Estimates for ideal, clean interfaces

Crystal, Theory, Remark, Work of separation per unit area [J m-2]
Fm-3m DyH2(111) on R-3c TeO3(0001), surrogate r2SCAN+rVV10, this method failed a lab check: work of separation, 5.38
fcc Co(110) on cubic Mo₃Si(111), surrogate r2SCAN+rVV10, -, 4.89
P4132 Mo3Al2C(110) on Fm-3m LaH2(110), surrogate r2SCAN+rVV10, -, 2.11
hexagonal Mo₂GaC(0001) on tetragonal AgAlSe₂(103), surrogate r2SCAN+rVV10, this method failed a lab check: work of separation, 2.64
cubic ScNiBi(100) on cubic NaCl(100), surrogate r2SCAN+rVV10, -, 0.44
P63/m Nb3S4(10-10) on P4/nmm ZrSiS(001), surrogate r2SCAN+rVV10, -, 1.11
cubic MgAu(111) on tetragonal BaTiO₃(110), surrogate r2SCAN+rVV10, this method failed a lab check: work of separation, 1.32
MAX-phase Ti₂GaN(0001) on cubic TmAu(100), surrogate r2SCAN+rVV10, -, 3.73
half-Heusler NbFeSb(100) on orthorhombic PbZrO₃(001), surrogate r2SCAN+rVV10, -, 1.59
Fdd2 Y3Ge5(001) on I4/mmm In(110), surrogate r2SCAN+rVV10, -, 1.17
tetragonal FePt(100) on body-centered tetragonal In(001), surrogate r2SCAN+rVV10, -, 2.87
rock-salt PaAs(100) on InSe(0001) (P6̄m2), surrogate r2SCAN+rVV10, this method failed a lab check: work of separation, 0.62